Machine-learning estimates, not calculations

AlN, Se–As complex (SeN–AsAl) by ML-estimated HSE06 (remark: shallow levels aren't counted) -> (1−/2−) thermodynamic transition level above the valence band edge 5.6 eV